| formula | symmetry | system | functional | remark | result |
|---|---|---|---|---|---|
| B-ended ZrB$_{2}$(0001) with a Pt(111) overlayer | - | - | ML-r2SCAN+rVV10 | this method failed a lab check | work of separation 4.68 J/m² |
| BaWO$_{4}$(001) with a Cr(110) overlayer | - | - | ML-r2SCAN+rVV10 with HSE06 band edges | - | electron barrier 1.50 eV |
| CaV$_{4}$S$_{8}$ | Cm | - | ML-HSE06 | - | predicted band gap 0.97 eV |
| Bi2CuTe2S6 | C2/m | - | ML-r²SCAN | - | plasma frequency 1.49 eV |
| KSr$_{3}$Pd$_{2}$Nb$_{2}$O$_{12}$ | R$\bar{3}$m | - | ML-r²SCAN | - | bulk modulus 175 GPa |
| BaSrCaTeO$_{6}$ | F$\bar{4}$3m | 300 K | ML-r²SCAN | - | isotopically pure lattice thermal conductivity 1.36 W/(m K) |
| Ca$_{3}$Al$_{3}$P | P2$_{1}$/m | - | ML-r²SCAN | - | predicted band gap 0.00 eV |
| (100)-oriented La$_{2}$CuAg surface | Pmn2$_{1}$ | - | ML-r²SCAN | - | surface energy 0.89 J/m2 |
| (102)-oriented Sr$_{6}$Ge$_{5}$C$_{2}$ surface | Pmmn | - | ML-r2SCAN+rVV10 | - | work function 2.88 eV |
| BaCu2O2 | I41/amd | - | ML-r2SCAN+U | - | bulk modulus 74 GPa |
| ML MoTe$_{2}$/Mo(110) interface | - | - | ML-r2SCAN+rVV10 | - | unrelaxed work of separation 1.59 J/m² |
| Ga$_{2}$SbAs | P$\bar{4}$m2 | - | ML-r2SCAN and r2SCAN+rVV10 | - | electronic permittivity 13.9 |
| Fm$\bar{3}$m Pd(100)/C2/m Zn$_{2}$V$_{2}$O$_{7}$(111) | - | - | ML-r2SCAN+rVV10 with HSE06 band edges | this method failed a lab check | electron barrier 0.62 eV |
| R$\bar{3}$m NaHF$_{2}$(01$\bar{1}$2) covered by I4/mmm In(101) | - | - | ML-r2SCAN+rVV10 | this method failed a lab check | work of separation 0.21 J/m² |
| Sr$_{4}$SeS$_{3}$ | Pm$\bar{3}$m | - | ML-r²SCAN | - | mean lattice thermal conductivity with one isotope of each element at 300 K by the Boltzmann equation in r2SCAN 9.1 W/(m K) |
| CaBeAs$_{2}$O$_{7}$ | P$\bar{1}$ | - | ML-HSE06 | - | predicted band gap 5.59 eV |
| amorphous Ga73Si27 oxide | - | - | ML-r2SCAN+rVV10 | a learned potential made the glass | density 4.23 g/cm³ |
| Ag$_{8}$Ga$_{7}$AlO$_{16}$ | C2/m | - | ML-HSE06 | - | predicted band gap 2.12 eV |
| body-centered cubic niobium | - | dilute V solute | ML-r²SCAN | - | heat of solution from its element 0.25 eV |
| Ge–GaAs$_{0.125}$P$_{0.5}$Sb$_{0.375}$ heterointerface on a (110) Ge substrate | - | - | ML-HSE06 + spin-orbit coupling | this method failed a lab check | hole barrier from the first layer into the second 0.30 eV |
| Fd$\bar{3}$m PrMg$_{2}$(110) covered by Fm$\bar{3}$m Au(111) | - | - | ML-r2SCAN+rVV10 | this method failed a lab check | work of separation 2.94 J/m² |
| CaNi$_{4}$O$_{8}$ | R$\bar{3}$m | Ca and Ni on each other's sites, charge: 0 | ML-r2SCAN+U | - | energy to exchange two nearby atoms 2.66 eV |
| Cu$_{7}$Zn$_{4}$Ge | P1 | - | ML-r²SCAN | - | shear modulus 40.5 GPa |
| Ba$_{2}$Sc$_{3}$FeO$_{8}$ | P2$_{1}$ | - | ML-r²SCAN | - | mean electron mass 28 m_e |